Machine-learning estimates for materials that may not exist (not first-principles results):

When the (001) face of Cs₆Fe₉O₁₆ [Cmme] (from the bulk band edges) is calculated with ML-r²SCAN+U, the ionisation energy is 3.45 eV.
We ran ML-DFT-r2SCAN on the (001) face of HfNb₂C₃ [Immm] and found that its workfunction is 3.43 eV.
We ran ML-DFT-r2SCAN on CaCd₂Po₃ [Aea2] and found that its r2SCAN electronic dielectric constant is 8.7.
We ran an ML model of a dielectric-dependent hybrid + spin-orbit coupling on the La₀.₅Bi₀.₅Al₀.₇₅In₀.₂₅O₃/potassium tantalate heterojunction, strained to NdScO₃ (001) (remark: this method failed a lab check) and found that its hole barrier from La₀.₅Bi₀.₅Al₀.₇₅In₀.₂₅O₃ into KTaO₃ is 0.34 eV.
When Nb₀.₉Hf₀.₁O₂.₄₅ on a silicon substrate is calculated with ML-r²SCAN with hybrid band edges (remark: a learned potential made the glass; this method failed a lab check), the electron barrier height is 0.21 eV.
We ran ML-r²SCAN with HSE06 band edges on H on O's site in Ca3Ti2O7 [Cmc21] (remark: further charges may be stable) and found that its (+1/0) charge transition level above the VBM is 3.97 eV.
When the (001) face of TiAl₈GeMo₃Ir₆ [Pnma] is calculated with ML-DFT-r2SCAN, the workfunction is 4.62 eV.
We ran ML-DFT-HSE06 on the (011) face of Y₅Ru₂O₁₂ [P-1] (from the bulk band edges) and found that its ionisation energy is 6.26 eV.
We ran ML-r²SCAN+rVV10 on Pb₂Hf₂(O₂)F₁₀ [C2/m] and found that its predicted energy gap is 2.10 eV.
We ran ML-r²SCAN+rVV10 with HSE06 band edges on Pm-3m RuAl(110) on F-43m BeTe(110) (remark: this method failed a lab check) and found that its φBn is 1.28 eV.
When an Al vacancy (V_{Al}) in LiAl₅O₈ [C2/c] is calculated with ML-r²SCAN with HSE06 band edges (remark: further charges may be stable), the acceptor ionization energy (0/-1) is 1.36 eV.
When LaSc₆CoAs₄Pt₂ [P-4] is calculated with ML-DFT-r2SCAN, the compression modulus is 102 GPa.
When C₉H₁₀AgNO₂ [P2₁] is calculated with ML-r²SCAN+rVV10, the predicted energy gap is 3.19 eV.
When CuAl on AlGaSb2(110) is calculated with ML-DFT-r2SCAN, the interfacial energy γ is 1.01 J m⁻².
We ran ML-HSE06 on a learned potential's paths on Zn vacancy (V_{Zn}) diffusion in Zn₈Te₇S [F-43m] (ion charge: 2, path: the easiest) and found that its migration barrier Em is 1.14 eV.
We ran an ML model of a dielectric-dependent hybrid + spin-orbit coupling on the β-In₀.₂₅Ga₁.₇₅O₃/β-Al₀.₂₅In₀.₅Ga₁.₂₅O₃ heterojunction, strained to β-Al₀.₂₅In₀.₅Ga₁.₂₅O₃ (010) (remark: this method failed a lab check) and found that its hole barrier from β-In₀.₂₅Ga₁.₇₅O₃ into β-Al₀.₂₅In₀.₅Ga₁.₂₅O₃ is -0.13 eV.
We ran ML-r²SCAN+rVV10 on the (101) surface of Ta3(Te2S6)2 [C2] and found that its workfunction is 5.22 eV.
When YVRh [P4] is calculated with ML-DFT-r2SCAN, the E_f is -0.45 eV per atom.
When glassy Si₀.₆₇Zr₀.₁₉La₀.₁₄O₁.₉₃ is calculated with ML-r²SCAN+rVV10 (remark: a learned potential made the glass), the Young's modulus is 72 GPa.
We ran ML-DFT-r2SCAN on the LaOs₂–germanium(111) interface and found that its interfacial energy γ is -1.01 J m⁻².
When Sc₆CSe₅ [C2] is calculated with ML-r²SCAN+rVV10, the compression modulus is 91 GPa.
When the In₀.₁₂₅Ga₀.₈₇₅As₀.₆₂₅Sb₀.₃₇₅/InAs₀.₆₂₅P₀.₃₇₅ heterojunction, strained to InAs₀.₈₇₅P₀.₁₂₅ (110) is calculated with ML-HSE06 + spin-orbit coupling (remark: this method failed a lab check), the electron barrier from In₀.₁₂₅Ga₀.₈₇₅As₀.₆₂₅Sb₀.₃₇₅ into InAs₀.₆₂₅P₀.₃₇₅ is -0.06 eV.
We ran ML-DFT-r2SCAN on CaCuGe [C2/m] and found that its modulus of rigidity is 38.4 GPa.
We ran an ML model of a learned potential on amorphous Ge45Si23Se32 and found that its density is 4.23 g/cc.
We ran an ML model of the study of adsorption in HSE06 (starting from r²SCAN's structures) on the (102) face of PSn₄Sb₃ [P4/mmm] and found that its OH adsorption energy (HSE06) is 0.00 eV.
When Au3Ti on amorphous Al2O3 with 2 O/nm² between them is calculated with ML-DFT-r2SCAN (remark: a learned potential made the glass), the unrelaxed Wad is 2.15 J m⁻².
When Ge vacancy (V_{Ge}) diffusion in lithium strontium germanate [P3₁21] (ion charge: 2, path: the easiest) is calculated with ML-HSE06 on a learned potential's paths, the migration barrier Em is 1.74 eV.
When CaPd6Ga4 [P-6m2] is calculated with ML-DFT-r2SCAN, the intraband plasma frequency is 3.98 eV.
We ran ML-r²SCAN+rVV10 on CuZn(110) on W-ended WC(0001) (tungsten carbide structure) (remark: this method failed a lab check) and found that its interfacial work of separation is 3.98 J m⁻².
We ran ML-DFT-r2SCAN on Cs₃ScTe₃ [Ibam] and found that its modulus of rigidity is 4.36 GPa.
We ran ML-DFT-r2SCAN on the (11-20) face of Hf₂AuGa₃ [P3m1] and found that its surface energy is 1.39 J m⁻².
We ran ML-r²SCAN+rVV10 on Fr₆Te₂S [P-62m] and found that its predicted energy gap is 1.58 eV.